Machine-learning estimates, not calculations

* C2/m Lu<sub>2</sub>Si<sub>2</sub>O<sub>7</sub>(110) on F-43m ScNiBi(100): estimated r²SCAN+rVV10 W<sub>sep</sub> 1.1 J/m²
* I4/m Ti<sub>4</sub>O<sub>5</sub>(100) on I4/mmm Sr<sub>4</sub>P<sub>2</sub>O(110): estimated r²SCAN+rVV10 (remark: this method failed a lab check: work of separation) W<sub>sep</sub> 0.9 J/m²